# A fitted model's guesses for possibly hypothetical materials (not calculations)

ML-r2SCAN+rVV10 run on melt-quenched amorphous S50Ge38Si12 (remark: a learned potential made the glass) finished: mass density = 3.2 g/cm3
ML-r2SCAN+rVV10 run on Am2NaKCs4I12 (space group P-1, triclinic) finished: formation energy per atom = -1.6 eV atom⁻¹
an ML model of a dielectric-dependent hybrid + SOC run on β-AlGaO3/β-Al1.5In0.25Ga0.25O3 heterojunction, pseudomorphic on β-Al0.25Ga1.75O3(001) (remark: this method failed a lab check) finished: conduction band offset Ec(second layer) − Ec(first layer) = 0.0 eV
ML-r2SCAN+rVV10 run on Sn6Bi2Se9 (space group Cmcm, orthorhombic) finished: effective hole mass = 0.24 m₀
ML-r2SCAN+rVV10 run on VK3Se4(100) (space group Pnma, orthorhombic) finished: surface energy γ = 0.3 J m⁻²
ML-r2SCAN+rVV10 run on TiSi2(001) (Fddd)/LaGa2(0001) interface (remark: this method failed a lab check) finished: ideal work of separation (W_sep) = 2.6 J m⁻²
ML-r2SCAN+rVV10 run on Cs2GeSe3 (space group P21/c), temperature: 300 finished: r2SCAN-BTE orientationally averaged lattice thermal conductivity at 300 K in the isotopically pure limit = 0.30 W m-1 K-1
ML-r2SCAN+rVV10 run on Ag(111) on Ta2C(0001) (anti-CdI2 structure) (remark: this method failed a lab check) finished: separation work = 3.3 J m⁻²
ML-r2SCAN run on YIn on ZnO(10-10) finished: energy per unit interface area = -4.3 J m⁻²
ML-r2SCAN run on amorphous Al52Si36Y12 oxynitride with 37% N (remark: a learned potential made the glass) finished: energy of formation = -2.4 eV atom⁻¹
ML-HSE06 run on MgSO4 (space group Cmcm, orthorhombic), point defect H_i (remark: further charges may be stable) finished: (0/1-) charge transition level above the VBM = 4.5 eV
ML-G0W0 with spin-orbit coupling run on NaK2PO4 (space group Cmc21, orthorhombic) finished: predicted band gap = 7.9 eV
ML-r2SCAN+rVV10 run on melt-quenched amorphous Al0.69Mg0.31O0.98N0.24 (remark: a learned potential made the glass) finished: formation energy E_f = -2.7 eV atom⁻¹
ML-r2SCAN run on AgZnF5 (space group C2/c), (100) surface finished: ionization energy = 8.7 eV
ML-r2SCAN with HSE06 band edges run on ZnSiP2 (space group I-42d, tetragonal), point defect Sn_Si (remark: further charges may be stable) finished: (0/1-) charge transition level above the VBM = 2.3 eV
ML-r2SCAN run on CoCu3Ir4Rh8 (space group Pmmm) finished: predicted band gap = 0.0 eV
ML-r2SCAN+rVV10 with HSE06 band edges run on InTaO4(010)/Pd(111) interface finished: Schottky barrier Φn = 2.4 eV
ML-r2SCAN run on HgCoS4C4N4 (space group I-4, tetragonal) (remark: without LO-TO splitting) finished: highest optical phonon frequency at Γ = 2124 cm^-1
ML-r2SCAN+rVV10 run on NdICl2(001) (space group C2/m, monoclinic) (remark: 4f levels left out) finished: ionization energy = 7.4 eV
ML-r2SCAN+U run on SnCoAc2O6 (space group C2, monoclinic) finished: effective hole mass = 2.4 m₀
ML-r2SCAN run on Mo4Y2O15 (space group P21/c, monoclinic) finished: r2SCAN-BTE orientationally averaged lattice thermal conductivity at 300 K in the isotopically pure limit = 1.1 W m-1 K-1
ML-r2SCAN+rVV10 with HSE06 band edges run on Ag(111)/CuGaTe2(110) Schottky contact (remark: this method failed a lab check) finished: Schottky barrier Φn = 0.7 eV
ML-PBEsol run on Ni9Mg2Ge7 (space group P-3m1, trigonal) finished: formation energy per atom = -0.3 eV atom⁻¹
ML-r2SCAN+rVV10 run on Y2BiO2(001)/AlInN2(100) [wurtzite (11-20)] interface, fit 3 (remark: this method failed a lab check) finished: ideal work of separation (W_sep) = 2.7 J m⁻²
ML-r2SCAN+rVV10 run on melt-quenched amorphous ZrO2-La2O3-SrO (14.8 mol% SrO and 13.6 mol% La2O3, balance ZrO2) (remark: a learned potential made the glass) finished: mass density = 5.5 g/cm3
ML-r2SCAN run on Ge13Si16P3 (space group P1) finished: ωp = 1.7 eV
ML-r2SCAN+rVV10 run on Zr(0001) on Pd2Si(11−21) (Fe2P structure) (remark: this method failed a lab check) finished: separation work = 3.9 J m⁻²
ML-r2SCAN+rVV10 with HSE06 band edges run on Bi2O3(−101)/Nb(110) interface finished: Schottky barrier Φn = 1.2 eV
ML-r2SCAN+rVV10 with HSE06 band edges run on cubic ZnS(110)/MoSe2(0001) interface finished: valence band offset Ev(film) − Ev(substrate) = -1.4 eV
ML-r2SCAN run on Li2NaAs (space group I-4m2, tetragonal), absolute temperature 300 K finished: phonon thermal conductivity of the isotopically pure crystal = 2.7 W m-1 K-1
ML-r2SCAN run on Rh3Tm2CaC6 (space group P63/mmc, hexagonal), neutral point defect V_Tm, Tm-rich growth conditions finished: E_form = 4.6 eV
ML-r2SCAN run on Y5Mg13Cu5 (space group Cmcm) finished: predicted band gap = 0.0 eV